Q: What does ML-DFT (r2SCAN) give for the ZnTe (001)/Ti2N interface?
A: The interfacial energy γ is 0.95 J/m^2.

Q: What does an ML model of the study of a defect (r²SCAN+rVV10, against HSE06's band edges) give for cadmium on the antimony site in triclinic ordered Sb2Se2.625S0.375 (P-1, triclinic) (remark: further charges may be stable)?
A: The defect formation energy at mid-gap under the most favorable growth conditions is 0.30 eV.

Task: estimate the ML-hybrid DFT (HSE06) result for Ba2BPaO6 (Fm-3m).
Answer: predicted bandgap 5.00 eV

Q: What does ML-r²SCAN with HSE06's shift give for amorphous Ge11Sb12As58Te19 (remark: a learned potential made the glass; this method failed a lab check)?
A: The predicted Tauc gap is 0.56 eV.

Q: What does ML-r²SCAN+rVV10 with HSE06 band edges give for the Al (111)/orthorhombic perovskite-structured CaTiO3 (001) interface?
A: The n-SBH is 0.02 eV.

Task: estimate the ML-DFT (r2SCAN) result for tetragonal KAcTiO4 (P4/nmm, tetragonal).
Answer: bulk modulus 100 GPa

Q: What does ML-r²SCAN+rVV10 with HSE06 band edges give for cubic Al (100) on a monoclinic ZnSiO3 (110) substrate (remark: this method failed a lab check)?
A: The n-SBH is 1.40 eV.

Task: estimate the ML-r²SCAN+rVV10 with HSE06 band edges result for tetragonal ZnGa2Te4 (100) deposited on tetragonal Sr2ZnN2 (001).
Answer: VBO (ZnGa2Te4 − Sr2ZnN2) -0.67 eV

Task: estimate the ML-r²SCANh result for trigonal Cd2Sn2GeTe3SeS (P3m1, trigonal).
Answer: high-frequency relative permittivity 13.5

Q: What does ML-r²SCAN+U give for monoclinic Rb2Ag3TeO8 (P21/c, monoclinic)?
A: The G is 24.2 GPa.

Q: What does ML-HSE06 + SOC give for the CdSe/Cd0.5625Mg0.4375S0.25Se0.75 heterojunction, (001) orientation, at the in-plane lattice constant of InAs (remark: this method failed a lab check)?
A: The CBO (Cd0.5625Mg0.4375S0.25Se0.75 − CdSe) is 0.53 eV.

Q: What does ML-r²SCAN+rVV10 with HSE06 band edges give for the Bi (0001)/Bi2Te3 monolayer contact (remark: this method failed a lab check)?
A: The n-SBH is -0.73 eV.

Q: What does ML-DFT (r2SCAN) give for tetragonal Hf2AgAu (P4mm, tetragonal)?
A: The G is 61 GPa.

Q: What does ML-r²SCAN+rVV10 give for Cd6TeSe5 (P3m1)?
A: The predicted bandgap is 0.63 eV.

Q: What does ML-r²SCAN and r²SCAN+rVV10 give for Ag2MgSnTe4 (I-4)?
A: The high-frequency relative permittivity is 9.3.

Q: What does ML-r²SCAN+rVV10 give for the Ga (010)/Sr-terminated orthorhombic perovskite-structured SrHfO3 (101) interface (remark: this method failed a lab check)?
A: The interface separation energy is 1.13 J/m^2.

Task: estimate the ML-r²SCAN+U result for monoclinic MgFeZr2O6 (C2/c, monoclinic).
Answer: CBM effective mass 4.7 m_0

Q: What does ML-DFT (r2SCAN) give for cubic K2TaSbO6 (Fm-3m, cubic)?
A: The static dielectric constant is 20.9.

Task: estimate the ML-DFT (r2SCAN) result for TeCl (C2/m).
Answer: effective mass of holes 0.92 m_0

Task: estimate the ML-DFT (PBEsol) result for tetragonal Ir8Al (I4/mmm, tetragonal).
Answer: room-temperature resistivity 21.8 micro-ohm cm

Q: What does ML-r²SCAN+rVV10 give for cubic SrTl (110) deposited on tetragonal CuAlSe2 (110) (remark: this method failed a lab check)?
A: The work of separation per unit area is 1.19 J/m^2.

Task: estimate the ML-DFT (r2SCAN) result for the a-Al2O3/crystalline Mo3WN4 interface (remark: a learned potential made the glass; this method failed a lab check).
Answer: WF_eff 4.26 eV

Task: estimate the ML-r²SCAN with HSE06 band edges result for interstitial beryllium in cubic Be6Si5O12 (I-43m, cubic) (remark: further charges may be stable).
Answer: (0/1-) level relative to the valence band maximum 5.24 eV

Task: estimate the ML model of a dielectric-dependent hybrid + SOC result for the Ca0.5Ba0.5HfO3/CaSnO3 heterojunction, (001) orientation, at the in-plane lattice constant of LaAl0.5Ga0.5O3 (remark: this method failed a lab check).
Answer: VBO (Ba0.5Ca0.5HfO3 − CaSnO3) 0.45 eV